Task: estimate the ML-HSE06+SOC result for AlSb/In0.1875Al0.3125Ga0.5Sb on AlAs0.75Sb0.25(001) (remark: this method failed a lab check).
Answer: valence band offset of AlSb with respect to In0.1875Al0.3125Ga0.5Sb -0.39 eV

Q: What does ML-HSE06+SOC give for CdTe/Hg0.5625Mg0.4375Te on CdSe0.0625Te0.9375(001) (remark: this method failed a lab check)?
A: The valence band offset of CdTe with respect to Hg0.5625Mg0.4375Te is -0.01 eV.